Surrogate-model predictions

surrogate HSE06 gives V_Te-mediated S_Te diffusion in zinc-blende TeZn (q=0) a migration barrier of 2 eV.
ML-estimated HSE06 predicts that Clᵢ diffusion in diamond-cubic Si (q=-1) has a migration barrier of 1.19 eV.
estimated r2SCAN gives Ruᵢ diffusion in zinc-blende CdTe (q=0) a migration barrier of 0.77 eV.
ML-estimated r2SCAN gives Asᵢ diffusion in 4H-CSi (q=+1) a migration barrier of 1.98 eV.
estimated r2SCAN predicts that Mo migration by the interstitial mechanism in AlN (P63mc) (wurtzite, charge 0) has a migration barrier of 2.26 eV.
ML-predicted r2SCAN gives Cr migration by the interstitial mechanism in SiO2 (P3221) (α-quartz, charge +1) a migration barrier of 0.44 eV.
surrogate HSE06 predicts that Ru migration by the interstitial mechanism in GaN (P63mc) (wurtzite, charge 0) has a migration barrier of 1.68 eV.
ML-r2SCAN predicts that Asᵢ diffusion in bulk 2H-Se₂W (q=+1) has a migration barrier of 0.97 eV.
ML-r2SCAN gives Pdᵢ diffusion in monoclinic O₂Zr (q=+1) a migration barrier of 2.72 eV.
ML-predicted HSE06 predicts that Laᵢ diffusion in ordered zinc-blende Si₀.₅Ge₀.₅ (q=+3) has a migration barrier of 1.57 eV.
ML-estimated r2SCAN predicts that Ruᵢ diffusion in zinc-blende BN (q=+3) has a migration barrier of 2.75 eV.
surrogate r2SCAN gives As migration by the vacancy mechanism in Al (Fm-3m) (fcc, on Al's site, paired with a vacancy of Al) a migration barrier of 0.88 eV.
ML-estimated r2SCAN predicts that V_O-mediated P_O diffusion in rock-salt MgO (q=-1) has a migration barrier of 4.77 eV.
ML-estimated r2SCAN gives V_Ti-mediated Mg_Ti diffusion in C54 Si₂Ti a migration barrier of 3.87 eV.
surrogate r2SCAN gives V_O-mediated Cl_O diffusion in garnet Al₅O₁₂Y₃ (q=+1) a migration barrier of 3.44 eV.
ML-HSE06 predicts that Mnᵢ diffusion in polar orthorhombic HfO₂ (q=+4) has a migration barrier of 3.01 eV.